ML-r2SCAN predicts that Gd15Sc3H21C17N19 (P1) (at 300 K) has a κ_L (isotopically pure) of 2.72 W m-1 K-1. ML-r2SCAN gives Cu2Ca3SrO6 (Cm) (temperature: 300 K) a κ_L (isotopically pure) of 5.3 W m-1 K-1. ML-r2SCAN+rVV10 predicts that Cu2ZrS3 (P21/m) (at 300 K) has a κ_L (isotopically pure) of 2.16 W m-1 K-1. ML-r2SCAN predicts that ordered Mg0.6Zn0.4O (R-3) (temperature: 300 K) has a κ_L (isotopically pure) of 9.4 W m-1 K-1. ML-r2SCAN+U predicts that Al2Cs2OSe3 (P-1) (temperature: 300 K) has a κ_L (isotopically pure) of 0.60 W m-1 K-1. ML-r2SCAN predicts that Sn2HgBeAs4 (I-4) has an average LTC at 300 K excluding isotope scattering, from r2SCAN Boltzmann transport calculations of 5.1 W m-1 K-1. ML-r2SCAN+U predicts that cesium manganese trifluoride (R-3m) (temperature: 300 K) has a κ_L (isotopically pure) of 1.53 W m-1 K-1. ML-r2SCAN gives MoRuBaO6 (P312) (temperature: 300 K) a κ_L (isotopically pure) of 2.68 W m-1 K-1. ML-r2SCAN gives La2P3N7 (C2/c) (at 300 K) a κ_L (isotopically pure) of 13.0 W m-1 K-1. ML-r2SCAN predicts that Sr6HfS8 (Fm-3m) has an average LTC at 300 K excluding isotope scattering, from r2SCAN Boltzmann transport calculations of 4.0 W m-1 K-1. ML-r2SCAN+rVV10 predicts that CuRbS4 (P212121) (temperature: 300) has an average LTC at 300 K excluding isotope scattering, from r2SCAN Boltzmann transport calculations of 0.76 W m-1 K-1. ML-r2SCAN gives Cs2HAsO3 (P21/m) (temperature: 300) an average LTC at 300 K excluding isotope scattering, from r2SCAN Boltzmann transport calculations of 0.61 W m-1 K-1. ML-r2SCAN+rVV10 predicts that tantalum dioxybromide (Cmcm) (temperature: 300 K) has a κ_L (isotopically pure) of 11.8 W m-1 K-1. ML-r2SCAN predicts that CdLiAs (P4/nmm) (temperature: 300 K) has a κ_L (isotopically pure) of 2.24 W m-1 K-1. ML-r2SCAN predicts that InSbS4 (P2/m) (temperature: 300 K) has a κ_L (isotopically pure) of 7.3 W m-1 K-1. ML-r2SCAN predicts that VSrRbO4 (P212121) (temperature: 300 K) has a κ_L (isotopically pure) of 1.26 W m-1 K-1. ML-r2SCAN predicts that K4SO5 (I4) has an average LTC at 300 K excluding isotope scattering, from r2SCAN Boltzmann transport calculations of 1.08 W m-1 K-1. ML-r2SCAN+rVV10 gives MgBe4Cd3Te5Se3 (P-1) (temperature: 300) an average LTC at 300 K excluding isotope scattering, from r2SCAN Boltzmann transport calculations of 5.2 W m-1 K-1. ML-r2SCAN predicts that In4SrNa12Si3O19 (P3) (temperature: 300 K) has a κ_L (isotopically pure) of 1.64 W m-1 K-1. ML-r2SCAN+rVV10 predicts that MgSe2P2Au2 (R-3m) has an average LTC at 300 K excluding isotope scattering, from r2SCAN Boltzmann transport calculations of 4.0 W m-1 K-1. ML-r2SCAN predicts that Tm4AlAgS8 (F-43m) (temperature: 300 K) has a κ_L (isotopically pure) of 2.86 W m-1 K-1. ML-r2SCAN gives SrSiWO6 (P312) an average LTC at 300 K excluding isotope scattering, from r2SCAN Boltzmann transport calculations of 4.7 W m-1 K-1. ML-r2SCAN gives Zn4SrB2S6O27 (P-3) (temperature: 300 K) a κ_L (isotopically pure) of 1.44 W m-1 K-1. ML-r2SCAN+rVV10 predicts that Ca2TeO (R-3m) (temperature: 300 K) has a κ_L (isotopically pure) of 4.0 W m-1 K-1. ML-r2SCAN predicts that Sn3CoO7 (P3m1) (temperature: 300 K) has a κ_L (isotopically pure) of 13.9 W m-1 K-1. ML-r2SCAN+rVV10 predicts that LiHf3Co3SeBi2 (P3m1) (temperature: 300) has an average LTC at 300 K excluding isotope scattering, from r2SCAN Boltzmann transport calculations of 7.2 W m-1 K-1. ML-r2SCAN gives LuPtScO6 (P-1) (at 300 K) a κ_L (isotopically pure) of 6.0 W m-1 K-1. ML-r2SCAN predicts that ScY4Ca3P3O7 (Pmc21) (temperature: 300 K) has a κ_L (isotopically pure) of 3.7 W m-1 K-1. ML-r2SCAN predicts that K2GdF5 (Pnma) (at 300 K) has a κ_L (isotopically pure) of 1.27 W m-1 K-1. ML-r2SCAN gives HgAg2GeTe4 (Pmn21) an average LTC at 300 K excluding isotope scattering, from r2SCAN Boltzmann transport calculations of 0.53 W m-1 K-1. ML-r2SCAN+U predicts that chromium uranate (Pbcn) (temperature: 300 K) has a κ_L (isotopically pure) of 11.8 W m-1 K-1. ML-r2SCAN gives C4H5N3O5 (P-1) an average LTC at 300 K excluding isotope scattering, from r2SCAN Boltzmann transport calculations of 1.86 W m-1 K-1.